Learned estimates of DFT results for real and hypothetical materials

Ag(001) bonded to NaTaO₃(010) (orthorhombic perovskite type) / ML-r²SCAN+rVV10 with HSE06 band edges / electron barrier 0.59 eV
OsTi on amorphous Al2O3 / ML-r2SCAN meta-GGA (remark: a learned potential made the glass; this method failed a lab check) / effective work function 3.86 eV
YPtSi (#62), neutral vacant Pt site (Va_Pt), at the Pt-rich extreme / ML-r2SCAN meta-GGA / formation energy 3.26 eV
Mg₂PS₃N (#62), Mg self-interstitial (Mgᵢ) / ML-HSE06 hybrid DFT (remark: further charges may be stable) / transition level above valence band (+1/0) 2.77 eV
a-Y₀.₄₇Si₀.₃₈Mg₀.₁₅O₀.₅₇N₀.₆₉₇ / ML-r²SCAN+rVV10 (remark: a learned potential made the glass) / density 4.17 g/cm³
CsPbCl₃(100) (Pm3̄m) contacted by Mo₂GaC(0001) (P6₃/mmc) / ML-r²SCAN+rVV10 with HSE06 band edges (remark: this method failed a lab check) / electron barrier 0.82 eV
amorphous 61.5SiO₂-35.9SrO-2.6Ta₂O₅ (mol%) / ML-r2SCAN meta-GGA (remark: a learned potential made the glass) / formation energy -3.08 eV/atom
1L-arsenene in contact with TiSe₂ / ML-r²SCAN+rVV10 with HSE06 band edges (remark: this method failed a lab check) / electron barrier 1.67 eV